A fitted model's guesses for real and hypothetical materials (not calculations)

[ML-r2SCAN+rVV10] GdVO4 in Cmcm, no. 63, neutral point defect Vac_O, O-rich: ΔEf = 5.4 eV
[ML-r2SCAN meta-GGA] Mn5Rh2 in C2/m, no. 12: shear modulus μ = 71 GPa
[ML-r2SCAN meta-GGA] Ni2GaS3 in Cc, (010) surface: work function = 5.4 eV
[ML-HSE06 + SOC] InAs0.625P0.375–In0.1875Al0.8125Sb heterointerface, (001) orientation, at the in-plane lattice constant of InP (remark: this method failed a lab check): valence band lineup (InAs0.625P0.375 measured from In0.1875Al0.8125Sb) = -0.7 eV
[ML-HSE06 + SOC] GaAs0.5Sb0.5–GaSb heterointerface, (110) orientation, at the in-plane lattice constant of GaSb (remark: this method failed a lab check): conduction band lineup (GaSb measured from GaAs0.5Sb0.5) = 0.6 eV
[ML-r2SCAN meta-GGA] Na4NiGe4O6 in Cm: estimated band-gap energy = 0.6 eV
[ML-HSE06 hybrid DFT] Ca3Cd2Se2S2O2 in P2_1/c, no. 14: estimated band-gap energy = 2.2 eV
[ML-r2SCAN meta-GGA] Ru in Fm-3m, no. 225, single cobalt impurity atom: heat of solution with respect to the pure elemental solute = 0.5 eV
[ML-r2SCAN+D3] amorphous Ga14Ge22S64 (remark: a learned potential made the glass): ΔEf = -0.4 eV/atom
[ML-r2SCAN+rVV10 with HSE06 band edges] Fm-3m YP(100) on Cmc21 Si2N2O(100) (remark: this method failed a lab check): n-type Schottky barrier = 3.7 eV
[ML-r2SCAN meta-GGA] NiPt2Ga in P6_3/mmc, no. 194, (10-10)-oriented surface: surface formation energy = 1.6 J/m^2
[ML-r2SCAN meta-GGA] Ti5Al11 in P4mm: bare plasma frequency ωpl = 3.0 eV